Rough figures, taken from calculations and perturbed at random.

Going by approximate hybrid DFT (HSE06), the binding energy of the complex for Fermi level at the conduction band minimum (> 0 is attractive) for Ge on Al's site next to Y on Al's site in alpha-Al2O3 (R-3c) (remark: Ge_Al–Y_Al(-3) may not be converged; some electrons of Ge_Al–Y_Al(-3) may be the host's own; some electrons of Ge_Al(-3) may be the host's own) should be about 1.1 eV.
Using approximate DFT (r2SCAN), we find that the E_rel (replacing Ge, Si0.75Ge0.25 atomic layer 3, ref. main interface site) for Mg_Ge or Mg_Si at the interface between Si and the Si0.75Ge0.25(001) substrate (1.66×10¹⁴ cm⁻²) (remark: the alloy is an ordered stand-in) is 0.1 eV.
Estimated valence band step from In0.3125Ga0.6875P to GaP0.75Sb0.25 for GaP0.75Sb0.25/In0.3125Ga0.6875P on GaAs(001) (approximate HSE06 + SOC): 0.4 eV.
Q: What is the approximate hybrid DFT (HSE06) dopant energy at the interface relative to that in bulk Si0.5Ge0.5 for Pb in place of Ge or Si at the interface of Si0.5Ge0.5 on Si(110) (1.19×10¹⁴ per cm²) (remark: the alloy is an ordered stand-in)? A: 0.03 eV.
Within approximate DFT (r2SCAN), the highest TS energy among impurity hops for Si migration by the vacancy mechanism in Cu (Fm-3m, fcc, on Cu's site, paired with a vacancy of Cu) comes to 1.08 eV.
Approximate DFT (r2SCAN) | molybdenum-vacancy-assisted migration of molybdenum-site tungsten in bcc molybdenum (Im-3m, no. 229) | activation energy of diffusion | about 4.63 eV
Entry for a film of monoclinic HfS3(001) on tetragonal LaCuOSe(100): approximate r²SCAN+rVV10 interfacial work of separation = about 0.3 J/m².
Estimated binding energy of the complex for neutral pair from neutral constituents (> 0 is attractive) for the (V(O) + Si(Zn)) complex in wurtzite zinc(II) oxide (approximate hybrid DFT (HSE06)): about -1.2 eV.
Property: upper bound for the barrier height of long-range 3-D migration; system: Ni migration by the interstitial mechanism in Al2O3 (C2/m, θ-phase, charge 0); approximate DFT (r2SCAN) value: about 2.45 eV.
Next is silicon-vacancy-assisted migration of silicon-site oxygen in 4H-carborundum (P63mc, no. 186, net charge 0, unpaired electrons: 2) (remark: In r2SCAN the search met a form with two or more host atoms on other elements' sites, 5.6 eV under the path's top; The r2SCAN search in 96 sites also met a path whose top is at only about 6.6 eV; If the spin changes on the way, to 0 unpaired electrons, the barrier in r2SCAN could be as low as 5.44 eV; If the spin changes on the way, to 0 unpaired electrons, the barrier in HSE06 could be as low as 5.82 eV, or lower if opposite spins part; In r2SCAN, in the smaller cell, this record's own spin lies at only 6.23 eV at the highest saddle of the path with 0 unpaired electrons), where approximate DFT (r2SCAN) puts the highest TS energy among impurity hops at about 7.32 eV.
Density functional theory with approximate hybrid DFT (HSE06) puts the binding energy of the complex for neutral pair from neutral constituents (> 0 is attractive) for the (Be(B) + B(N)) complex in hexagonal boron nitride at 2.4 eV.
Approximate hybrid DFT (HSE06) dopant energy at the interface relative to that in bulk Si0.5Ge0.5 for B_Ge or B_Si at the Si0.5Ge0.5/Si(001) interface (1.69×10¹⁴ cm⁻²) (remark: the alloy is an ordered stand-in): about 0.03 eV.
For C on N's site next to P on N's site in wurtzite GaN (P63mc), we find the approximate hybrid DFT (HSE06) binding energy of the complex for neutral pair from neutral constituents (> 0 is attractive) to be 0.15 eV.
Method: approximate DFT (r2SCAN); property: migration energy barrier along the [0 0 1] direction; structure: migration of the zirconium interstitial in polar orthorhombic hafnium dioxide (Pca21, no. 29, net charge +4) (remark: r2SCAN's barrier changed by +0.48 eV from the smaller supercell to the larger, so it may not be converged in the cell's size); value: about 2.42 eV.
The predicted (+/2+) charge transition level below the CBM for the (V(Si) + F(O)) complex in hafnon (hafnium orthosilicate) (remark: the host may rearrange around F_O–v_Si(+2); a lower state of F_O–v_Si(+2) may be missing; F_O–v_Si(+1) can rearrange into a lower defect; the host may rearrange around F_O–v_Si(+1); F_O–v_Si can rearrange into a lower defect), using approximate hybrid DFT (HSE06), is about 5.5 eV.
For the amorphous Si0.3Ge0.7O2/GaN insulator-semiconductor interface (remark: a learned potential made the glass; this method failed a lab check: barrier for electrons), approximate r²SCAN with hybrid band edges gives the electron injection barrier as 1.74 eV.
We consider the (O(i) + O(i)) complex in c-indium sesquioxide, for which the approximate hybrid DFT (HSE06) (0/+) charge transition level below the CBM is 2.26 eV.
Estimated interface segregation energy E_seg with respect to bulk Ge for the F interstitial at the interface between Si0.5Ge0.5 and the Ge(001) substrate (0.78×10¹⁴ cm⁻²) (remark: the alloy is an ordered stand-in) (approximate DFT (r2SCAN)): about -0.31 eV.
